Estimates from a network trained on simulations for known or invented materials (not calculations).

Calculations on a Mg-on-Sc substitution (Mg$_\text{Sc}$) in rhombohedral BiScTe$_3$ (bismuth scandium telluride) (R3m) (at the chemical potential limit most favorable to the defect) with ML-r²SCAN+rVV10 with HSE06 band edges (remark: further charges may be stable) yield a formation energy in the 0 charge state with the Fermi level at the valence band maximum of 0.5 eV.
Calculations on orthorhombic Sr$_2$CuF$_6$ (strontium copper fluoride) (Cmce) with ML-r²SCAN+U+rVV10 yield a FM stabilisation energy against the most favourable competing order of 0 meV per magnetic atom.
With ML-DFT (r2SCAN), we obtain for monoclinic Sc$_2$Mo$_2$C$_3$ (scandium molybdenum carbide) (C2/m) a −ε$_1$/ε$_2$ at 633 nm of 0.0.
Calculations on monoclinic Ac$_8$AgHg$_2$ intermetallic (C2/m) with ML-DFT (r2SCAN) yield a dielectric loss factor ε″ at 633 nm wavelength of 21.
Calculations on cubic Ca$_7$As (calcium arsenide) (Fm-3m) with ML-DFT (r2SCAN) yield an ε$_2$^inter(1 eV) of 24.
With ML-r²SCAN shifted to the HSE06 gap, we obtain for BaCaCuO3 (Imm2) an ideal solar cell efficiency for a 0.5 μm thick absorber with direct absorption only of 3 %.
Calculations on orthorhombic La$_3$BS$_6$ (Cmc2$_1$) with ML-r²SCAN+rVV10 yield a m*$_{DOS}$ (electrons) of 2.0 m_e.
With ML-r²SCAN+U, we obtain for tetragonal CdCu$_2$CaBa$_2$O$_6$ (P4/mmm) an estimated minimum direct energy gap of 1.2 eV.
Calculations on C24H22Cl2N4O6 (P-1) with ML-r²SCAN+rVV10 shifted to the HSE06 gap yield a threshold energy for direct absorption of 1 per micrometer of 3.2 eV.
With ML-DFT (r2SCAN), we obtain for trigonal Nb$_3$Hf$_2$Te$_3$S (P3m1) a reflectance at 450 nm of 44 %.
Calculations on monoclinic Ni$_5$V$_2$Ta$_3$Sc$_3$O$_{26}$ (P2$_1$) with ML-r²SCAN+U and HSE06 yield a maximum shear piezoelectric coefficient d of 8 pC/N.
With ML-DFT (r2SCAN), we obtain for tetragonal NaBS$_2$ (I-42d) (300 K) a κ$_L$ of 2.4 W/(m K).
Calculations on tetragonal NiBa$_4$Cl$_2$O$_{12}$ (P4/nmm) with ML-r²SCAN+U yield a m*$_{DOS}$ (electrons) of 3 m_e.
With ML-DFT (r2SCAN), we obtain for monoclinic Al$_2$CdSiO$_6$ (Cc) a ⟨ω$_{ph}$⟩ of 464 cm-1.
Calculations on La3Cu2O10 (C2/m) with ML-r²SCAN+U yield a largest phonon DOS gap of 86 cm-1.
With ML-DFT (r2SCAN), we obtain for orthorhombic Ta$_5$VFe$_6$ intermetallic (Immm) a density of states at the Fermi level with spin-orbit coupling of 0.7 per eV per atom.
With ML-r²SCAN+rVV10, we obtain for KUNbGe2Se7S (P312) a density ρ of 5.0 g/cc.
With ML-DFT (r2SCAN), we obtain for ScMgAu6 (C2/m) a reflectance at 550 nm of 59 %.
With ML-r²SCAN+rVV10 with HSE06 band edges, we obtain for the Cu$_2$SnTe$_3$(010)/AgAlO$_2$(10-10) interface (remark: this method failed a lab check) a p-type SBH of 2.2 eV.
With ML-hybrid DFT (HSE06), we obtain for AlCoO3 (Cmcm) a magnetic moment of 0.00 μB/atom.
Calculations on tetragonal HfTaRe intermetallic (P4/nmm) with ML-DFT (r2SCAN) yield an ε$_2$^inter(1.5 eV) of 21.
With ML-DFT (r2SCAN), we obtain for orthorhombic SrCaMoTe$_4$ (strontium calcium molybdenum telluride) (Pbam) a second-order elastic constant C$_{44}$ of 16 GPa.
Calculations on KBaGdSi2O7 (P21/c) with ML-r²SCAN shifted to the HSE06 gap yield a zero-frequency electronic refractive index of 1.7.
With ML-r²SCAN and r²SCAN+rVV10, we obtain for SrAgInO3 (P21/m) an electronic dipole polarizability of 12 Å³ per formula unit.
With ML-DFT (r2SCAN), we obtain for Mg2Pd2Si (C2/c) an unscreened free-electron (Drude) plasma energy of 4.7 eV.
With ML-DFT (r2SCAN), we obtain for tetragonal Dy$_2$CaGeC (P4/mmm) an unscreened free-electron (Drude) plasma energy of 1.6 eV.
With ML-DFT (r2SCAN), we obtain for orthorhombic FeCo$_2$Pt$_2$ intermetallic (Amm2) a ρλ product along the best axis of 9 ×10⁻¹⁶ Ω m².
With ML-r²SCAN+rVV10, we obtain for a-Si$_{0.96}$Na$_{0.04}$O$_{1.363}$N$_{0.385}$ (remark: a learned potential made the glass) an average bond length of 1.70 Å.
Calculations on tetragonal Cr$_3$NbLa$_4$Cl$_3$O$_{16}$ (I4mm) with ML-DFT (r2SCAN) yield an energy separation to the next conduction band of 0.0 eV.
With ML-HSEsol, of the electrons alone, at long wavelengths, we obtain for rhombohedral Na$_3$SbSe$_4$ (R3c) a double refraction of 0.03.
With ML-DFT (r2SCAN), we obtain for FeAgSn6 (P4/mmm) a ρλ product along the best axis of 15 ×10⁻¹⁶ Ω m².
Calculations on triclinic C$_{28}$H$_{18}$N$_4$O$_4$S$_4$ (P-1) with ML-r²SCAN+rVV10 shifted to the HSE06 gap yield a Δn (long-wavelength limit) of 0.9.